Surrogate-model predictions

o-HfO2 (Pca21), copper at an interstitial site paired with an oxygen vacancy (Cu(i)–V(O)) by ML-HSE06 → Eb for Fermi level in the middle of the gap (isolated defects minus complex) 0.36 eV